Compound	Space group	System	Method	Remark	Result
Fe₅₃Co₂₃B₂₄ amorphous alloy (at.%)	-	-	ML-r2SCAN meta-GGA	a learned potential made the glass	volumetric mass density 7.56 g/cm3
tetragonal MgCoFeO₄	No. 139	-	ML-HSE06 hybrid DFT	-	electronic contribution to the dielectric constant 4.74
Ge in Cu at 800 K	-	-	ML-r2SCAN meta-GGA	-	GB segregation free energy -0.38 eV
monoclinic ZnSnAsP(010) surface	No. 9	-	ML-r²SCAN+rVV10	-	IP 5.25 eV
Co	Fm-3m	dilute Pt solute	ML-r2SCAN meta-GGA	-	E_sol relative to the pure solute element -0.08 eV
Bi₂Te₃ monolayer contacted by Pb(100)	-	-	ML-r²SCAN+rVV10 with HSE06 band edges	this method failed a lab check	Schottky barrier to the conduction band -0.73 eV
P4/nmm Ba₂OTe(001) deposited on Cmc2₁ Bi₂GeO₅(100)	-	-	ML-r²SCAN+rVV10 with HSE06 band edges	-	barrier height for holes going from Ba₂OTe to Bi₂GeO₅ 1.98 eV
monoclinic CsRbNp₂O₇	No. 3	-	ML-r2SCAN meta-GGA	-	CBM effective mass 4.0 m0